Estimates, from a fitted model

# ML-estimated lattice constant a [angstroms]; ML-estimated coefficient of thermal conductivity [W/(m K)]; ML-estimated Debye temperature [K]
Li0.17Ag0.83GaSe2 (I-42d): 6.070 0.74 200
langasite-type Sr3Fe3Si2SbO14: 8.33 1.87 400
VAg3 (Pm-3m): 3.879 27.1 240
Ca6Ge0.4Sr1.6NF (Fm-3m): 10.47 5.6 270
GaGdMn (P63/mmc): 5.153 3.85 280
Yb6Ce23 (Fm-3m): 7.11 7.8 130
RbY3Cl10 (Fm-3m): 10.54 0.96 200
LiBa4(AlN2)3 (Im-3m): 7.55 1.73 350
CaPt2P2 (I4/mmm): 4.130 23.9 250
Ba(TeSn)2 (P4/nmm): 5.565 7.6 170
Rb2SbSn (P63/mmc): 7.44 0.83 140
Lu2B5Rh3 (P4/mnc): 6.91 15.0 410
Eu3Ir4In4 (I-43m): 8.52 4.97 190
Ba2Y2SiO7 (P-421m): 8.39 1.85 420
CoTa4Se8 (P63/mmc): 6.011 2.16 230
Nb2.34Sn1.66 (Pm-3n): 8.67 6.9 310
Cr0.47Ni2.53O4 (Fd-3m): 8.96 5.6 520
Al2Li (Fm-3m): 6.77 78 480
Mg2PbIn2Rh5 (P4/mbm): 5.590 48.4 290
K7BrF6 (P-6): 6.67 2.87 290
Co1.51Pd0.49P (P-62m): 6.64 5.9 390
CaPtAl3Ge (I4/mmm): 4.834 19.8 370
ZrTi4Ge5 (Fm-3m): 6.264 6.2 470
V0.1Co0.9AgO2.06 (P63/mmc): 3.087 5.1 350
Ge2Pt2Y (I4/mmm): 4.287 15.7 200
Ti1.5Pd0.5Al (P63/mmc): 4.605 12.5 410
SnNi8 (I4/mmm): 6.96 57 390
KGe2P2 (I4/mmm): 5.455 3.78 290
Ge1.8316Si0.0964Sb1.82Te4.64Tl0.613 (P-3m1): 4.527 0.493 170
Ho(ZnGe)2 (P-3m1): 4.190 15.8 300
SmTl2Zn (Fm-3m): 5.385 23.1 170
CrSb0.09Te0.91 (P63/mmc): 5.287 3.12 210